Output of a DFT surrogate for known or invented materials (not calculations):

| compound | space group | method | result |
|---|---|---|---|
| Au24Er5 | I-43m, cubic | ML-r2SCAN meta-GGA | visible light transmittance of a 10 nm film 34.1 % |
| Li2PdF4 | I4/mmm | ML-r2SCAN meta-GGA | hole polaron coupling constant (Froehlich alpha) 7.6 |
| In6Tb11Ge4 | I4/mmm, tetragonal | ML-r2SCAN meta-GGA | cell volume per atom 25.8 Å³ per atom |
| Sr6GeP2 | C2/m | ML-r2SCAN+rVV10 | bulk-to-shear modulus ratio 1.85 |